Estimates for ideal, clean interfaces

{"formula": "Fm-3m Au(110)/Fm-3m NdSb(100)", "xc": "ML-estimated r2SCAN+rVV10", "work of separation [J/m²]": 1.7}
{"formula": "R3m CsGeI3(11-20)/Fm-3m ZrO2(110)", "xc": "ML-estimated r2SCAN+rVV10", "work of separation [J/m²]": 0.5}
{"formula": "P6/mmm YSi2(10-10) on R-3m RbHoS2(0001)", "xc": "ML-estimated r2SCAN+rVV10", "remark": "this method failed a lab check: work of separation", "work of separation [J/m²]": 0.3}
{"formula": "R-3m Ba3V2O8(0001) on P4/nmm PbClF(001)", "xc": "ML-estimated r2SCAN+rVV10", "work of separation [J/m²]": 0.3}
{"formula": "R3m NiS(11-20)/I41md TaAs(103)", "xc": "ML-estimated r2SCAN+rVV10", "work of separation [J/m²]": 1.2}
{"formula": "P-3m1 Ti2O(10-10)/P63/mmc Na3P(10-10)", "xc": "ML-estimated r2SCAN+rVV10", "remark": "this method failed a lab check: work of separation", "work of separation [J/m²]": 1.5}
{"formula": "Mg(0001)/rutile-structured OsO2(101)", "xc": "ML-estimated r2SCAN+rVV10", "remark": "this method has passed no lab check, and failed one on pairs that react", "work of separation [J/m²]": 2.8}
{"formula": "P213 CoSi(110)/P-6m2 TaN(10-10)", "xc": "ML-estimated r2SCAN+rVV10", "work of separation [J/m²]": 1.7}
{"formula": "P-6m2 MoP(10-11) on P63/mmc Co(0001)", "xc": "ML-estimated r2SCAN+rVV10", "work of separation [J/m²]": 4.1}
{"formula": "Fm-3m Cu(110) on I23 Bi12GeO20(110)", "xc": "ML-estimated r2SCAN+rVV10", "remark": "this method failed a lab check: work of separation", "work of separation [J/m²]": 1}
{"formula": "Fd-3m YRh2(111)/P4/nmm CaHBr(001)", "xc": "ML-estimated r2SCAN+rVV10", "remark": "this method failed a lab check: work of separation", "work of separation [J/m²]": 0.7}
{"formula": "I41/amd YSi2(001)/I4/mmm PbF4(001)", "xc": "ML-estimated r2SCAN+rVV10", "remark": "this method failed a lab check: work of separation", "work of separation [J/m²]": 4.5}
{"formula": "Cmcm YGe3(010)/Pm-3m SrTiO3(110)", "xc": "ML-estimated r2SCAN+rVV10", "remark": "this method failed a lab check: work of separation", "work of separation [J/m²]": 1.5}
{"formula": "R-3m PdCoO2(0001)/F-43m AlP(100)", "xc": "ML-estimated r2SCAN+rVV10", "remark": "this method failed a lab check: work of separation", "work of separation [J/m²]": 3.6}
{"formula": "P-3m1 CaMg2As2(10-11)/R-3m KHoS2(10-14)", "xc": "ML-estimated r2SCAN+rVV10", "work of separation [J/m²]": 0.8}
{"formula": "R-3c CaCO3(0001) on P63/mmc BN(0001)", "xc": "ML-estimated r2SCAN+rVV10", "work of separation [J/m²]": 0.3}